Estimated by a model fitted to DFT

Mo(110) in contact with baddeleyite-type HfO₂(001); estimated r2SCAN+rVV10 (remark: this method failed a lab check: a work of adhesion's change between two substrates); work of separation 2.1 J/m²
P2₁/m MoTe₂(001)/C2/m BaBiO₃(111) interface; estimated r2SCAN+rVV10 (remark: this method failed a lab check: work of separation); work of separation 0.5 J/m²
Fd-3m YPt2(110) on P63mc GaN(10-10); estimated r2SCAN+rVV10 (remark: this method failed a lab check: work of separation); work of separation 2.4 J/m²
Fm-3m Rh(100) on P-43n Ag3PO4(100); estimated r2SCAN+rVV10 (remark: this method failed a lab check: work of separation); work of separation 2.2 J/m²
Pnma Cr₃C₂(100)/P6̄m2 TaN(101̄0) interface; estimated r2SCAN+rVV10; work of separation 3.7 J/m²
Pm3̄m MgAu(100)/Pm3̄m SrMg(100) interface; estimated r2SCAN+rVV10; work of separation 2.5 J/m²
I4̄2d MgGeAs₂(100)/P3̄m1 CaMg₂N₂(0001) interface; estimated r2SCAN+rVV10; work of separation 1.3 J/m²
P6₃/mmc Ti₃Al(0001)/Fm3̄m Co₂MnAl(110) interface; estimated r2SCAN+rVV10; work of separation 4.5 J/m²
Pm3̄m FeRh(100)/Fm3̄m HfO₂(111) interface; estimated r2SCAN+rVV10 (remark: this method failed a lab check: work of separation); work of separation 1.8 J/m²
Ba(110) in contact with Mo₂C(110); estimated r2SCAN+rVV10 (remark: this method has passed no lab check, and failed one on pairs that react); work of separation 2.1 J/m²
Au(001) in contact with TaSi₂(112̄1); estimated r2SCAN+rVV10 (remark: this method has passed no lab check, and failed one on pairs that react); work of separation 2.8 J/m²
TiAl(101) in contact with VSi₂(0001); estimated r2SCAN+rVV10 (remark: this method has passed no lab check, and failed one on pairs that react); work of separation 3.7 J/m²
P4/mbm Nb₃Si₂(110)/P2₁/m Pt₆Si₅(001) interface; estimated r2SCAN+rVV10; work of separation 4 J/m²
I4/mmm Mn₂Au(110)/F4̄3m CdS(111)A interface; estimated r2SCAN+rVV10 (remark: this method failed a lab check: work of separation); work of separation 1.2 J/m²
Im3̄m V(100)/C2/m As₂Te₃(001) interface; estimated r2SCAN+rVV10 (remark: this method failed a lab check: work of separation); work of separation 3.5 J/m²
NiAl(110) in contact with YAlO₃(010); estimated r2SCAN+rVV10 (remark: this method failed a lab check: a work of adhesion's change between two substrates); work of separation 2 J/m²
Fm3̄m HfN(100)/I4̄2d CuInTe₂(001) interface; estimated r2SCAN+rVV10 (remark: this method failed a lab check: work of separation); work of separation 1.5 J/m²
I4/mmm Sr₄As₂O(101)/P312 SrGeTeO₆(0001) interface; estimated r2SCAN+rVV10; work of separation 1.4 J/m²
P6₃/mmc Er(0001)/Fd3̄m ZrW₂(111) interface; estimated r2SCAN+rVV10; work of separation 4 J/m²
Im3̄m Nb(110)/Pnma PtGe(011) interface; estimated r2SCAN+rVV10; work of separation 3.4 J/m²
P3121 BiPO4(10-10) on R-3c AlF3(10-14); estimated r2SCAN+rVV10; work of separation 1.1 J/m²
Ir(111) in contact with Mo₂B(101); estimated r2SCAN+rVV10 (remark: this method has passed no lab check, and failed one on pairs that react); work of separation 5.2 J/m²
Pm3̄m ScAl₃(110)/I4̄2d MgGeAs₂(110) interface; estimated r2SCAN+rVV10 (remark: this method failed a lab check: work of separation); work of separation 1.6 J/m²
Fd3̄m Bi₂Ru₂O₇(100)/Fm3̄m Pb(110) interface; estimated r2SCAN+rVV10; work of separation 1.3 J/m²
P6/mmm MgB₂(101̄1)/Fm3̄m TaN(100) interface; estimated r2SCAN+rVV10; work of separation 2.4 J/m²
Pm3̄m Ni₃Ge(111)/Pnma Ca₂Si(100) interface; estimated r2SCAN+rVV10 (remark: this method failed a lab check: work of separation); work of separation 1.5 J/m²
P4/mmm FePt(100)/I4₁/a CaWO₄(112) interface; estimated r2SCAN+rVV10 (remark: this method failed a lab check: work of separation); work of separation 1 J/m²
Pnma Ir₂Si(001)/Pa3̄ SrN₂O₆(110) interface; estimated r2SCAN+rVV10 (remark: this method failed a lab check: work of separation); work of separation 0.8 J/m²
P3̄m1 CaZn₂P₂(101̄1)/Pna2₁ ZnSiN₂(100) interface; estimated r2SCAN+rVV10; work of separation 1.2 J/m²
P3̄m1 CaMg₂Sb₂(0001)/P6₃/m LaBr₃(101̄0) interface; estimated r2SCAN+rVV10; work of separation 0.4 J/m²
Pm3̄m NbRh₃(110)/F4̄3m AlP(110) interface; estimated r2SCAN+rVV10 (remark: this method failed a lab check: work of separation); work of separation 3.6 J/m²
R-3c Ni3C(01-12) on Fddd Ag2SO4(001); estimated r2SCAN+rVV10 (remark: this method failed a lab check: work of separation); work of separation 1.7 J/m²